Values estimated by a neural network for real and hypothetical materials (not first-principles results).

crystal; space group; method; bulk modulus B [GPa]
Cl7 Mo3 Se1; P3m1; ML-r2SCAN+U+rVV10; 24.4
Ni1 Si2 Sr1 Zr1; Amm2; ML-DFT (r2SCAN); 92
C5H8S2; P21/c; ML-DFT (r2SCAN); 9.0
La4 Sb5 Sc1; I4/mmm; ML-r2SCAN+rVV10; 59
N7 Sc2 Te1 U2; P21/m; ML-DFT (r2SCAN); 128
H25C21SN9O15; P212121; ML-r2SCAN+rVV10; 18.0
Bi1 Na2 O6 Pu1; R3; ML-r2SCAN+U; 72
Sb5 Si3 Zr4; P-4m2; ML-DFT (PBEsol); 110